## Ca2MgGe2O7 [P21/c, monoclinic]
ML-r²SCAN results
linear birefringence: 0.025

## Li10N3I [P-6m2]
ML-r²SCAN shifted to the HSE06 gap results
refractive index along the c axis at 589 nm: 2.26

## CuGa2C2 [P21/m, monoclinic]
ML-r²SCAN results
atomisation energy per atom: 4.80 eV atom⁻¹

## Mn2NbO3(AsO4) [Cm]
ML-r²SCAN+U results
vibrational Helmholtz energy A_vib at 298 K: 39 meV per atom

## Pd2Rh2Ga [P4/mbm, tetragonal]
ML-r²SCAN results
elastic constant C44: 78.2 GPa

## Y2Pb3 [I-43d, cubic]
ML-r²SCAN results
ε_2^inter(1.25 eV): 35.7

## Sc8Nb2As2Se6S3 [Cm, monoclinic]
ML-r²SCAN results
ε_2^inter(1.25 eV): 11.8

## Al7Ge9Te8 [R3m]
ML-r²SCAN results
product of resistivity and electron mean free path along the most favourable axis: 65.3 ×10⁻¹⁶ Ω m²

## Hf6GaSb2 [P-62m, hexagonal]
ML-r²SCAN results
remark: probably metallic, and in good metals electrons carry most of the heat
minimum lattice thermal conductivity κ_min: 0.649 W m-1 K-1

## Sr2Ag3Al [Fmmm]
ML-r²SCAN results
product of resistivity and electron mean free path along the most favourable axis: 13.9 ×10⁻¹⁶ Ω m²

## Hf2NiAl9 [P4/mmm]
ML-r²SCAN results
atomisation energy per atom: 4.51 eV atom⁻¹

## holmium sesquisulfide (Ho2S3) [Pnma, orthorhombic], for T = 300 K
ML-r²SCAN results
lattice thermal conductivity (k_L): 3.24 W m-1 K-1

## Sr2NiTeO6 [C2/m, monoclinic]
ML-r²SCAN+U results
elastic constant C12: 83 GPa

## calcium dodecahydro-closo-dodecaborate (CaB12H12) [C2/c, monoclinic]
ML-r²SCAN results
gap to the next-higher conduction band: 0.19 eV

## ordered Cs0.5Na0.5F [C2/c, monoclinic]
ML-HSE results
reflectance in the transparent region below the gap: 0.0340

## cubic Li(110)/tetragonal Hf2Ge(211) interface
ML-r²SCAN+rVV10 results
contact potential across the interface: -1.05 eV

## LaGa4As3 [P4/mmm]
ML-r²SCAN results
optical dielectric constant (real part, 633 nm): 4.9

## Ca3In8Ge3 [Immm, orthorhombic]
ML-r²SCAN results
average interband ε₂ between 800 and 2500 nm: 59.6

## TiV5O10 [C2/m]
ML-r²SCAN+U shifted to the HSE06 gap results
refractive index extrapolated to infinite wavelength: 2.70

## CaYRu4Sb4 [P1, triclinic]
ML-r²SCAN results
shear wave velocity: 2.52 km s⁻¹

## Co9Sb2Te [P4/mmm]
ML-r²SCAN results
perceptual lightness L*: 80.7

## ordered Ba0.5Ca0.5Po [R-3m, rhombohedral]
ML-r²SCAN+rVV10 results
gap to the next-higher conduction band: 1.75 eV

## Y2RhSb [Pnma, orthorhombic]
ML-r²SCAN results
elastic constant C33: 119 GPa

## YbNi2Ge2 [I4/mmm, tetragonal]
ML-r²SCAN results
estimated fundamental gap including spin–orbit effects: 0.00 eV